Machine-learning estimates, not calculations

{"compound": "cubic Y2O3", "space_group": "Ia-3", "system": "S on O's site next to Si on Y's site", "method": "ML-HSE06", "association energy (positive if bound) for S_O²⁺ + Si_Y⁺ -> (S_O–Si_Y)³⁺ [eV]": 1.36}
{"compound": "zinc-blende Si₀.₅Ge₀.₅", "system": "C–Si complex (C_Si–Siᵢ), ordered alloy", "method": "estimated HSE06", "association energy (positive if bound) for neutral pair from neutral constituents [eV]": 1.26}